KBa23Bi15O64S in R3m by ML-r2SCAN -> εs 15.0
Rb5I4Br in Immm by ML-r²SCAN and r²SCAN+rVV10 -> εs 4.86
AlGaYNdO6 in P-1 by ML-HSE06 -> εs 18.7
CsNa2ScP2O8 in P-3m1 by ML-r2SCAN -> εs 9.7
Ba2ZrAg2GeSe7 in I-4 by ML-r²SCANh -> εs 12.1
CuPbCl4 in P21/c by ML-PBEsol+U -> εs 18.8
SbO5As in C2/c by ML-r2SCAN -> εs 7.9
FeAg2GdO4 in P-3m1 by ML-r²SCAN+U and HSE06 -> εs 13.1
CdCuB3RhO8 in P-1 by ML-r²SCAN+U, with HSE06's ε∞ -> εs 7.9
Cu3Ga2ZnTmS7 in Cm by ML-r2SCAN -> εs 10.9
SrOCNI in Pnma by ML-r2SCAN -> εs 6.9
GaIn2N3O12 in P63/m by ML-r2SCAN -> εs 6.8
TaLaSr2O6 in P21/c by ML-r2SCAN -> εs 31.9
WTe2O7 in Pmn21 by ML-r²SCAN+rVV10 -> εs 17.5
TiHfLi4O6 in C2 by ML-r²SCAN and HSE06 -> εs 29.8
AlRbK2F6 in Fm-3m by ML-r2SCAN -> εs 7.1
Ba3Ra2Sr3Mn8O24 in Im-3m by ML-r²SCAN+U, with PBEsol+U's ε∞ -> εs 70
Be2TeZnP4 in I-4 by ML-r²SCANh -> εs 9.7
RbLaGeO3 in Pc by ML-r2SCAN -> εs 12.2
In2Ca5P6 in P4mm by ML-r2SCAN -> εs 17.9
magnesium orthoborate (Mg3(BO3)2) in P2 by ML-r2SCAN -> εs 7.2
CuCaP4O12 in C2/c by ML-r²SCAN+U and HSE06 -> εs 5.58
gallium arsenate (GaAsO4) in Immm by ML-r2SCAN -> εs 13.2
BaMnO(FeO3) in Pnma by ML-r²SCAN+U and HSE06 -> εs 17.6
Ba3ZnTiCrO9 in P63mc by ML-r²SCANh -> εs 20.4
Ga2InLi5Ge2O11 in Pna21 by ML-r2SCAN -> εs 7.5
Cs2KY6Cu3Se12 in Pc by ML-r²SCAN+rVV10 and PBEsol -> εs 14.5
BeHgS2 in I-42d by ML-HSEsol -> εs 13.2
MoFe5V6Mn3O27 in P-1 by ML-r²SCAN+U and HSE06 -> εs 15.0
ScCl3·6H2O in P21/c by ML-r²SCAN and r²SCAN+rVV10 -> εs 5.73
Ag7In7LuLiTe16 in I4/mcm by ML-r²SCAN+rVV10 -> εs 20.0
Ba2SnO4 in I4/mmm by ML-r²SCAN0 -> εs 15.9